The accepted ML-estimated volume per atom of Ge7H7Cl5Ru is 19.24 Å³.
Key facts about Y2NiS4 (space group P-3m1)
• ML-estimated highest Raman-active frequency: 356 cm⁻¹